These calculated values have been blurred a little, so none is exact.

For the hole barrier from In0.75Al0.25P0.125Sb0.875 into InAs0.625Sb0.375 of In0.75Al0.25P0.125Sb0.875/InSb0.375As0.625, coherently strained to (001)-oriented InAs0.5Sb0.5 (remark: a layer has next to no gap), approximate HSE06 with spin–orbit coupling yields 0.25 eV.
Modelling a pair made of a Zn vacancy and N substituting for O in IGZO (P2/m, no. 10, atomically ordered alloy) (remark: the host may rearrange around N_O–v_Zn(+1); the host may rearrange around N_O–v_Zn(0); N_O–v_Zn can rearrange into a lower defect) with approximate r²SCAN, one finds that the metastable (0/+1) CTL above the VBM is about 1.60 eV.
The value we adopt for the approximate r²SCAN 3D migration barrier of interstitial Ge (Ge_i) diffusion in zinc-blende gallium(III) phosphide (q=0) is about 0.99 eV.
According to approximate HSE, the complex binding energy (neutral defects, positive means attraction) for N on Te's site next to a vacancy of Zn in ZnTe (F-43m) (remark: N_Te–v_Zn can rearrange into a lower defect) equals 0.11 eV.
In this work, the maximum saddle-point energy of jumps in which the solute moves for O-vacancy-assisted migration of O-site F in zircon-type ZrSiO4 (q=+1) (remark: At the highest saddle the closed shell isn't the lowest electronic state) at the approximate HSE level is about 3.59 eV.
If you need the impurity transfer energy from bulk GaN to bulk AlN for Sc in place of Al or Ga at the interface of AlN on GaN(0001) (2.85×10¹⁴ per cm²), approximate r²SCAN gives -0.15 eV.
For boron incorporated on aluminum, gallium or indium sites at the interface between In0.5Al0.5As and the In0.5Ga0.5As(001) substrate (1.44·10¹⁴ at./cm²), approximate HSE gives the segregation energy from bulk In0.5Ga0.5As as 0.01 eV.
The approximate HSE data give the complex binding energy (neutral defects, positive means attraction) for C on N's site next to S on N's site in wurtzite AlN (P63mc) as 3.93 eV.
Note on the copper interstitial defect at the interface formed by Si0.5Ge0.5 on the (001) face of germanium (1.55·10¹⁴ at./cm²) (remark: another sort of site lies lower; the alloy is an ordered stand-in): energy change on moving the impurity from bulk germanium to the interface with approximate r²SCAN is -0.34 eV.
If you need the (-3/-1) CTL above the VBM for a pair made of a Ca vacancy and Y substituting for Ca in fluorite calcium fluoride (remark: the host may rearrange around Y_Ca–v_Ca(-3); at or just beyond a band edge in HSE06), approximate PBE0 gives 10.15 eV.
For Sn on Ga's site next to interstitial F in wurtzite GaN (P63mc) (remark: F_i can rearrange into a lower defect), we find the approximate HSE complex binding energy (neutral defects, positive means attraction) to be about 2.8 eV.
For the cubic GaN (100)/cubic CaS (100) heterojunction, we find the approximate r2SCAN+rVV10 with HSE06 band edges hole barrier from GaN into CaS to be about 0.46 eV.
The complex binding energy (neutral defects, positive means attraction) that approximate HSE assigns to a pair made of an O vacancy and La substituting for Al in alpha-aluminium oxide (R-3c, no. 167) is 0.70 eV.
The electron barrier from Ge into Si0.25Ge0.71875Sn0.03125 for Ge/Si0.25Ge0.71875Sn0.03125 on Ge(001), according to approximate HSE06 with spin–orbit coupling, is 0.34 eV.
The approximate HSE data give the segregation energy from bulk Si0.5Ge0.5 for Sn in place of Ge or Si at the interface of Si0.5Ge0.5 on Si(001) (1.69×10¹⁴ per cm²) (remark: the alloy is an ordered stand-in) as about -0.04 eV.
System: Ga0.6875In0.3125P/Al0.5625In0.4375P, coherently strained to (001)-oriented GaAs; functional: approximate HSE06 with spin–orbit coupling; hole barrier from In0.3125Ga0.6875P into In0.4375Al0.5625P: 0.49 eV.
What does approximate r²SCAN give for the upper limit on E_mig for 3D diffusion of Ge-vacancy-assisted migration of Ge-site Sr in rutile germanium oxide (q=-6) (remark: The guest and the vacancy have formal charges of one sign, so they may repel, and be kept together only by the definition)? 2.97 eV.
Method: approximate r2SCAN+rVV10 with HSE06 band edges; property: hole barrier from BaTiO3 into LaCrO3; structure: the tetragonal BaTiO3 (110)/orthorhombic perovskite LaCrO3 (100) heterojunction; value: -0.3 eV.
